Estimated by a model fitted to DFT

Crystal  Method  Remark  Work of separation (WoS) [J/m2]
Cr2AlC(0001) with a Fe(110) overlayer  surrogate r2SCAN+rVV10  -  5.8
I4/mmm Cs2HgO2(101) on Pm-3m TlBr(110)  surrogate r2SCAN+rVV10  -  0.44
Sr2NI(0001) with a NiGe(001) overlayer  surrogate r2SCAN+rVV10  this method failed a lab check: work of separation  0.25
UO3(110) with a MoN(10-10) overlayer  surrogate r2SCAN+rVV10  this method failed a lab check: work of separation  1.66
BaHI(001) with a CdTe(100) overlayer  surrogate r2SCAN+rVV10  -  0.39
Pa-3 PdAs2(111) on P3112 V6C5(0001)  surrogate r2SCAN+rVV10  -  3.13
Cmcm Nb2B3(010) on Pm-3m YbIn(110)  surrogate r2SCAN+rVV10  -  3.09
TbZn(110) with a Ta5N6(0001) overlayer  surrogate r2SCAN+rVV10  -  2.92